Sr3SbN (Pm-3m) by ML-r2SCAN → distance to the next valence band 0.002 eV
LaNb3S6 (P63/mcm) by ML-r2SCAN → distance to the next valence band 0.287 eV
KMnInF₆ (#163) by ML-r2SCAN → distance to the next valence band 0.001 eV
MgSrCa₂S₄ (#74) by ML-r2SCAN+rVV10 → distance to the next valence band 0.003 eV